Neural-network predictions (not calculations).

With ML-r2SCAN+rVV10, we obtain for Pd(001) on SnO2-ended BaSnO3(001) (cubic perovskite structure) (remark: this method failed a lab check) a reversible work per unit area to separate the interface into two free surfaces of 1.84 J m-2. With ML-r2SCAN+rVV10, we obtain for the interface between Zn(0001) and LiYF₄(112) (remark: this method failed a lab check) a reversible work per unit area to separate the interface into two free surfaces of 0.31 J m-2. Calculations on the interface between Bi(0001) and Pt₂Si(100) with ML-r2SCAN+rVV10 (remark: this method failed a lab check) yield a reversible work per unit area to separate the interface into two free surfaces of 1.27 J m-2. With ML-r2SCAN+rVV10, we obtain for CuZn(110) on Sr-ended SrMoO3(001) (cubic perovskite structure) (remark: this method failed a lab check) a reversible work per unit area to separate the interface into two free surfaces of 1.20 J m-2. Calculations on the interface between Fe(110) and YF₃(001) with ML-r2SCAN+rVV10 (remark: this method failed a lab check) yield a reversible work per unit area to separate the interface into two free surfaces of 0.90 J m-2. With ML-r2SCAN+rVV10, we obtain for the interface between NiAl(110) and ZnF₂(110) (remark: this method failed a lab check) a reversible work per unit area to separate the interface into two free surfaces of 0.74 J m-2. With ML-r2SCAN+rVV10, we obtain for the interface between Tl(0001) and OsO₂(110) (remark: this method failed a lab check) a reversible work per unit area to separate the interface into two free surfaces of 1.53 J m-2. Calculations on the interface between CoAl(110) and ZrN(110) with ML-r2SCAN+rVV10 (remark: this method failed a lab check) yield a reversible work per unit area to separate the interface into two free surfaces of 3.16 J m-2. With ML-r2SCAN+rVV10, we obtain for the interface between Sn(100) and Hf-terminated SrHfO₃(010) (remark: this method failed a lab check) a reversible work per unit area to separate the interface into two free surfaces of 0.69 J m-2. Calculations on the interface between Pt(111) and Ta-terminated Ta₂N(101̄1) with ML-r2SCAN+rVV10 (remark: this method failed a lab check) yield a reversible work per unit area to separate the interface into two free surfaces of 5.73 J m-2. With ML-r2SCAN+rVV10, we obtain for the interface between CuZn(110) and Ti-terminated Ti₂GaC(0001) (remark: this method failed a lab check) a reversible work per unit area to separate the interface into two free surfaces of 4.07 J m-2. With ML-r2SCAN+rVV10, we obtain for the interface between RuAl(110) and TiO2-terminated SrTiO₃(001) (remark: this method failed a lab check) a reversible work per unit area to separate the interface into two free surfaces of 1.70 J m-2. With ML-r2SCAN+rVV10, we obtain for the interface between Ta(110) and MgWO₄(010) (remark: this method failed a lab check) a reversible work per unit area to separate the interface into two free surfaces of 1.58 J m-2. With ML-r2SCAN+rVV10, we obtain for K(110) on AlF3(10−10) (rhombohedral trifluoride structure) (remark: this method failed a lab check) a reversible work per unit area to separate the interface into two free surfaces of 0.59 J m-2. Calculations on the interface between Zn(0001) and TaSi₂(0001) with ML-r2SCAN+rVV10 (remark: this method failed a lab check) yield a reversible work per unit area to separate the interface into two free surfaces of 2.34 J m-2. With ML-r2SCAN+rVV10, we obtain for the interface between Cu₃Au(111) and HfSiO₄(100) (remark: this method failed a lab check) a reversible work per unit area to separate the interface into two free surfaces of 0.78 J m-2. Calculations on the interface between CoAl(110) and Ta₂C(011̄1) with ML-r2SCAN+rVV10 (remark: this method failed a lab check) yield a reversible work per unit area to separate the interface into two free surfaces of 3.75 J m-2. Calculations on the interface between Cr(110) and Ti-terminated PbTiO₃(100) with ML-r2SCAN+rVV10 (remark: this method failed a lab check) yield a reversible work per unit area to separate the interface into two free surfaces of 2.07 J m-2. Calculations on the interface between Pb(111) and Al-terminated Ti₃AlC₂(0001) with ML-r2SCAN+rVV10 (remark: this method failed a lab check) yield a reversible work per unit area to separate the interface into two free surfaces of 1.28 J m-2. Calculations on Pb(111) on Y2O3(110) (bixbyite structure) with ML-r2SCAN+rVV10 (remark: this method failed a lab check) yield a reversible work per unit area to separate the interface into two free surfaces of 0.67 J m-2. Calculations on the interface between Sn(100) and BaWO₄(101) with ML-r2SCAN+rVV10 (remark: this method failed a lab check) yield a reversible work per unit area to separate the interface into two free surfaces of 0.36 J m-2. With ML-r2SCAN+rVV10, we obtain for the interface between Ag(001) and BeO(101̄0) (remark: this method failed a lab check) a reversible work per unit area to separate the interface into two free surfaces of 0.56 J m-2. With ML-r2SCAN+rVV10, we obtain for the interface between NiAl(110) and Nb₂O₅(110) (remark: this method failed a lab check) a reversible work per unit area to separate the interface into two free surfaces of 1.03 J m-2. Calculations on the interface between Y(0001) and LiYF₄(112) with ML-r2SCAN+rVV10 (remark: this method failed a lab check) yield a reversible work per unit area to separate the interface into two free surfaces of 0.90 J m-2.